crystal & space group & system & functional & result \\
\hline
trigonal Ag1 La1 Te2 & No. 156 & absolute temperature 300 K & ML-r2SCAN+rVV10 & wavenumber below which vibrational modes carry 90% of the heat current 68.4 1/cm \\
orthorhombic Cu2 Mn10 S14 Sn6 Ta3 & No. 44 & - & ML-DFT (r2SCAN) & degree of transport spin polarisation -7 % \\